# Approximate values from a learned model for real and hypothetical materials (not calculations)

ML-HSE06 + spin-orbit coupling run on junction between Hg₀.₅₆₂₅Cd₀.₄₃₇₅S₀.₁₂₅Se₀.₈₇₅ and Zn₀.₆₂₅Mg₀.₃₇₅S₀.₂₅Te₀.₇₅ on InP(001) finished: predicted first layer's gap = 0.43 eV
ML-r²SCAN run on AlCa₂Sn₆ [No. 65] finished: volume = 27 Å³ per atom